formula	theory	remark	result
β-Al$_{0.5}$In$_{0.25}$Ga$_{1.25}$O$_{3}$/β-(Al$_{0.625}$Ga$_{0.375}$)$_{2}$O$_{3}$ on a (001) β-AlGaO$_{3}$ substrate	an ML model of a dielectric-dependent hybrid with spin–orbit coupling	this method failed a lab check	conduction-band edge of β-Al$_{1.25}$Ga$_{0.75}$O$_{3}$ above that of β-Al$_{0.5}$In$_{0.25}$Ga$_{1.25}$O$_{3}$ 1.05 eV
AgNbO$_{3}$/SrTiO$_{3}$ on a (001) LaScO$_{3}$ substrate	an ML model of a dielectric-dependent hybrid with spin–orbit coupling	this method failed a lab check	conduction-band edge of SrTiO$_{3}$ above that of AgNbO$_{3}$ 0.60 eV
β-Al1.25In0.25Ga0.5O3/β-Al0.75Ga1.25O3 on β-AlIn0.25Ga0.75O3(010)	an ML model of a dielectric-dependent hybrid with spin–orbit coupling	this method failed a lab check	conduction-band edge of β-Al$_{0.75}$Ga$_{1.25}$O$_{3}$ above that of β-Al$_{1.25}$In$_{0.25}$Ga$_{0.5}$O$_{3}$ 0.05 eV
YGa$_{0.25}$Lu$_{0.75}$O$_{3}$/La$_{0.5}$Bi$_{0.5}$LuO$_{3}$ on a (001) LaAl$_{0.75}$Lu$_{0.25}$O$_{3}$ substrate	an ML model of a dielectric-dependent hybrid with spin–orbit coupling	this method failed a lab check	conduction-band edge of La$_{0.5}$Bi$_{0.5}$LuO$_{3}$ above that of YGa$_{0.25}$Lu$_{0.75}$O$_{3}$ -1.54 eV
SrSnO$_{3}$/KTaO$_{3}$ on a (001) YInO$_{3}$ substrate	an ML model of a dielectric-dependent hybrid with spin–orbit coupling	this method failed a lab check	conduction-band edge of KTaO$_{3}$ above that of SrSnO$_{3}$ -0.18 eV
β-Al$_{0.75}$In$_{0.5}$Ga$_{0.75}$O$_{3}$/β-AlGaO$_{3}$ on a (010) β-Al$_{0.25}$Ga$_{1.75}$O$_{3}$ substrate	an ML model of a dielectric-dependent hybrid with spin–orbit coupling	this method failed a lab check	conduction-band edge of β-AlGaO$_{3}$ above that of β-Al$_{0.75}$In$_{0.5}$Ga$_{0.75}$O$_{3}$ 1.19 eV
Sr$_{0.5}$Pb$_{0.5}$SnO$_{3}$/LaGa$_{0.5}$In$_{0.5}$O$_{3}$ on a (001) KTaO$_{3}$ substrate	an ML model of a dielectric-dependent hybrid with spin–orbit coupling	this method failed a lab check	conduction-band edge of LaGa$_{0.5}$In$_{0.5}$O$_{3}$ above that of Sr$_{0.5}$Pb$_{0.5}$SnO$_{3}$ 1.47 eV
β-Al$_{1.25}$In$_{0.25}$Ga$_{0.5}$O$_{3}$/β-In$_{2}$O$_{3}$ on a ($\bar{2}$01) β-AlIn$_{0.25}$Ga$_{0.75}$O$_{3}$ substrate	an ML model of a dielectric-dependent hybrid with spin–orbit coupling	this method failed a lab check	conduction-band edge of β-In$_{2}$O$_{3}$ above that of β-Al$_{1.25}$In$_{0.25}$Ga$_{0.5}$O$_{3}$ -1.67 eV
K$_{0.5}$Na$_{0.5}$TaO$_{3}$/KSbO$_{3}$ on a (001) K$_{0.5}$Ag$_{0.5}$Ta$_{0.25}$Nb$_{0.75}$O$_{3}$ substrate	an ML model of a dielectric-dependent hybrid with spin–orbit coupling	this method failed a lab check	conduction-band edge of KSbO$_{3}$ above that of K$_{0.5}$Na$_{0.5}$TaO$_{3}$ -2.64 eV
BiScO$_{3}$/CaSn$_{0.5}$Ge$_{0.5}$O$_{3}$ on a (001) PbTi$_{0.5}$Ge$_{0.5}$O$_{3}$ substrate	an ML model of a dielectric-dependent hybrid with spin–orbit coupling	this method failed a lab check	conduction-band edge of CaSn$_{0.5}$Ge$_{0.5}$O$_{3}$ above that of BiScO$_{3}$ -0.47 eV
β-Ga2O3/β-In0.5Ga1.5O3 on β-Al0.5Ga1.5O3(001)	an ML model of a dielectric-dependent hybrid with spin–orbit coupling	this method failed a lab check	conduction-band edge of β-In$_{0.5}$Ga$_{1.5}$O$_{3}$ above that of β-Ga$_{2}$O$_{3}$ -0.39 eV
BaHf$_{0.25}$Ti$_{0.75}$O$_{3}$/LaGa$_{0.25}$Sc$_{0.75}$O$_{3}$ on a (001) Ba$_{0.5}$Ca$_{0.5}$Hf$_{0.75}$Ge$_{0.25}$O$_{3}$ substrate	an ML model of a dielectric-dependent hybrid with spin–orbit coupling	this method failed a lab check	conduction-band edge of LaGa$_{0.25}$Sc$_{0.75}$O$_{3}$ above that of BaHf$_{0.25}$Ti$_{0.75}$O$_{3}$ 2.91 eV